# Estimates from a network trained on simulations for materials that may not exist

| Compound | Symmetry | System | Theory | Workfunction [eV] |
|---|---|---|---|---|
| Ga-Hf-W-Re compound Ga₂Hf₂W₃Re₂ | I4/mmm | (110)-oriented surface | ML-r2SCAN+rVV10 | 4.63 |
| Sc₉Y₃O₂ (scandium yttrium oxide) | Pmma | (110)-oriented surface | ML-r2SCAN+rVV10 | 3.36 |
| La4Tb4Mg3Ga4Ag | R-3m | (0001) surface | ML-DFT (LDA) | 3.03 |
| vanadium monosulfide | Cmcm | (130)-oriented surface | ML-DFT-r2SCAN | 4.05 |
| Hf-Mn-Zn compound Hf₆MnZn₅ | Immm | (011)-oriented surface | ML-DFT-r2SCAN | 3.83 |
| Cu₃Ge₂Sb₅ | R-3m | (01-12)-oriented surface | ML-DFT-r2SCAN | 4.53 |
| Ti-Fe-Re compound TiFeRe | Cmcm | (131)-oriented surface | ML-DFT-r2SCAN | 4.51 |
| Th2HfN | Immm | (103) surface | ML-DFT-r2SCAN | 3.12 |
| SrTa₄N₄ (strontium tantalum nitride) | I4/m | (130)-oriented surface | ML-DFT-r2SCAN | 2.65 |
| Pt-Cu-Mn compound Pt₄Cu₃Mn | I4/mmm | (001)-oriented surface | ML-DFT-r2SCAN | 4.81 |
| Ca2LaAu2 | P4/mbm | (211) surface | ML-DFT-r2SCAN | 2.90 |
| Na-Ga-Sn compound NaGaSn₇ | R3m | (11-20)-oriented surface | ML-r2SCAN+rVV10 | 4.15 |
| InRh₃Si₂ (indium rhodium silicide) | Imma | (211)-oriented surface | ML-DFT-r2SCAN | 4.70 |
| W-Al compound WAl | Fd-3m | (331)-oriented surface | ML-DFT-r2SCAN | 4.52 |
| Ta-Ni-Pt compound TaNi₂Pt₈ | C2/m | (11-1)-oriented surface | ML-DFT-r2SCAN | 5.01 |
| Ce-Co-Cu compound CeCo₃Cu₂ | P6/mmm | (20-21)-oriented surface | ML-RPBE | 3.59 |
| Ca-Ni-Ta compound Ca₂Ni₅Ta₄ | I4/mmm | (103)-oriented surface | ML-DFT-PBEsol | 3.56 |
| InTi₅Se₈ (indium titanium selenide) | C2/m | (100)-oriented surface | ML-DFT-r2SCAN | 4.34 |
| Hf4Cd2Te | C2/m | (001) surface | ML-DFT-r2SCAN | 3.91 |
| Mn₂NiSi (manganese nickel silicide) | F-43m | (100)-oriented surface | ML-DFT-r2SCAN | 3.97 |
| Nb₆Ir₂B₉ (niobium iridium boride) | Fmmm | (111)-oriented surface | ML-DFT-r2SCAN | 4.31 |
| Fe₅Ga₂Si (iron gallium silicide) | P4/mmm | (110)-oriented surface | ML-DFT-r2SCAN | 4.58 |
| Ni-Cu-Al compound NiCu₅Al₂ | Pbam | (010)-oriented surface | ML-DFT-r2SCAN | 4.54 |
| In₂Ag₃PRh₄ | I4/mmm | (103)-oriented surface | ML-r2SCAN+rVV10 | 4.52 |